Predictions of a model fitted to DFT for materials that may not exist

Hf (P63/mmc), dilute Ga solute by ML-r²SCAN => ΔH_sol (elemental solute reference) -0.61 eV
ZnSe/In0.5Al0.5As0.625P0.375 on In0.8125Al0.1875P(001) by ML-HSE06 + spin-orbit coupling (remark: this method failed a lab check) => valence band offset of ZnSe with respect to In0.5Al0.5As0.625P0.375 -0.40 eV
Rb5Ti2CuSbO8 (P1, triclinic) by ML-r2SCAN+rVV10 => rigidity modulus 14.1 GPa
amorphous Si45Al35Ge20 oxide by ML-r2SCAN+rVV10 (remark: a learned potential made the glass) => formation energy E_f -2.74 eV atom⁻¹